Learned estimates of DFT results for materials that may not exist (not first-principles results)

With ML-HSE06 with spin–orbit coupling, we obtain for the In0.6875Al0.125Ga0.1875As0.875Sb0.125–In0.1875Al0.3125Ga0.5Sb heterointerface (substrate: InAs(001)) (remark: this method failed a lab check) a conduction band lineup (In0.1875Al0.3125Ga0.5Sb measured from In0.6875Al0.125Ga0.1875As0.875Sb0.125) of 1.0 eV.
With ML-RPBE, we obtain for the Li2BaAu3(112) surface (space group Cmcm) a RPBE adsorption energy of H of -0.1 eV.